Estimated by a model fitted to DFT

Q: What does surrogate HSE06 give for F occupying one O site next to one P atom in place of a host O atom in monoclinic HfO2?
A: The binding energy (positive if they attract) (F_O(+1) + P_O(+5) → F_O–P_O(+6)) is -0.77 eV.